{"formula": "Hf3Ir8Pt6Rh2", "sg": "R-3m", "xc": "ML-r2SCAN", "unscreened Drude plasma frequency ħω_p [eV]": 4.23}
{"formula": "ScTaSn", "sg": "#129", "xc": "ML-r2SCAN", "unscreened Drude plasma frequency ħω_p [eV]": 3.32}
{"formula": "YRhPt₂Ge₂", "sg": "#164", "xc": "ML-r2SCAN", "unscreened Drude plasma frequency ħω_p [eV]": 5.14}
{"formula": "Hf3S2N", "sg": "Cmmm", "xc": "ML-r2SCAN", "unscreened Drude plasma frequency ħω_p [eV]": 4.71}
{"formula": "La4SiBiTe2", "sg": "P2/m", "xc": "ML-r2SCAN+rVV10", "unscreened Drude plasma frequency ħω_p [eV]": 3.05}
{"formula": "Sc₂Pt₄SnSi", "sg": "#38", "xc": "ML-r2SCAN", "unscreened Drude plasma frequency ħω_p [eV]": 3.62}
{"formula": "Hf₃Mg₁₅Ag₂W₄₀", "sg": "#164", "xc": "ML-r2SCAN", "unscreened Drude plasma frequency ħω_p [eV]": 3.18}
{"formula": "FeCuSb₂", "sg": "#164", "xc": "ML-r2SCAN+rVV10", "unscreened Drude plasma frequency ħω_p [eV]": 4.52}
{"formula": "SrPdAgGe₂", "sg": "#119", "xc": "ML-r2SCAN", "unscreened Drude plasma frequency ħω_p [eV]": 5.40}
{"formula": "BaLa6Mg", "sg": "R-3m", "xc": "ML-r2SCAN", "unscreened Drude plasma frequency ħω_p [eV]": 2.53}
{"formula": "Ba2MgGa4In3", "sg": "P-4m2", "xc": "ML-r2SCAN", "unscreened Drude plasma frequency ħω_p [eV]": 3.86}
{"formula": "SrPt2", "sg": "Fd-3m", "xc": "ML-r2SCAN", "unscreened Drude plasma frequency ħω_p [eV]": 4.52}
{"formula": "Mg₁₄ZnBi", "sg": "#38", "xc": "ML-r2SCAN", "unscreened Drude plasma frequency ħω_p [eV]": 4.91}
{"formula": "LiNb2Te4", "sg": "P3m1", "xc": "ML-r2SCAN", "unscreened Drude plasma frequency ħω_p [eV]": 1.99}
{"formula": "Sc₂Nb₁₀C₅N₅", "sg": "#12", "xc": "ML-r2SCAN", "unscreened Drude plasma frequency ħω_p [eV]": 3.27}
{"formula": "La₂Pd₄GaPt", "sg": "#164", "xc": "ML-r2SCAN", "unscreened Drude plasma frequency ħω_p [eV]": 4.16}
{"formula": "TiCo₆Ge₆", "sg": "#71", "xc": "ML-r2SCAN", "unscreened Drude plasma frequency ħω_p [eV]": 3.17}
{"formula": "Sr₂Ag₂Zn₃", "sg": "#12", "xc": "ML-r2SCAN", "unscreened Drude plasma frequency ħω_p [eV]": 4.61}
{"formula": "ScRuP", "sg": "Pnma", "xc": "ML-r2SCAN", "unscreened Drude plasma frequency ħω_p [eV]": 2.30}
{"formula": "Sc₄Si₂Sb₃Rh₇", "sg": "#8", "xc": "ML-r2SCAN", "unscreened Drude plasma frequency ħω_p [eV]": 2.81}
{"formula": "Zr₆MnCu", "sg": "#139", "xc": "ML-r2SCAN", "unscreened Drude plasma frequency ħω_p [eV]": 3.31}
{"formula": "Ca4MgZn5", "sg": "P4/mmm", "xc": "ML-r2SCAN", "unscreened Drude plasma frequency ħω_p [eV]": 5.97}
{"formula": "Pd₆NbRh", "sg": "#38", "xc": "ML-r2SCAN", "unscreened Drude plasma frequency ħω_p [eV]": 3.63}
{"formula": "Ba3Ir2Ga4", "sg": "C2/m", "xc": "ML-r2SCAN", "unscreened Drude plasma frequency ħω_p [eV]": 2.61}
{"formula": "Ta₁₃Ni₆Pt₃", "sg": "#166", "xc": "ML-r2SCAN", "unscreened Drude plasma frequency ħω_p [eV]": 2.27}
{"formula": "Ag₂Au₃Mg₂", "sg": "#12", "xc": "ML-r2SCAN", "unscreened Drude plasma frequency ħω_p [eV]": 7.41}
{"formula": "HfMo", "sg": "P21/m", "xc": "ML-r2SCAN", "unscreened Drude plasma frequency ħω_p [eV]": 4.76}
{"formula": "Sr₂AcCa₃Ga₄", "sg": "#115", "xc": "ML-r2SCAN", "unscreened Drude plasma frequency ħω_p [eV]": 2.68}
{"formula": "La2Mn3Ga3Co8Sn", "sg": "I4mm", "xc": "ML-r2SCAN", "unscreened Drude plasma frequency ħω_p [eV]": 2.28}
{"formula": "Li₁₆Cu₅Al₁₁", "sg": "#115", "xc": "ML-r2SCAN", "unscreened Drude plasma frequency ħω_p [eV]": 5.87}
{"formula": "BaNiGe", "sg": "P21/c", "xc": "ML-r2SCAN", "unscreened Drude plasma frequency ħω_p [eV]": 1.99}
{"formula": "Sc₃Ti₈MnSiC₄", "sg": "#71", "xc": "ML-r2SCAN", "unscreened Drude plasma frequency ħω_p [eV]": 1.93}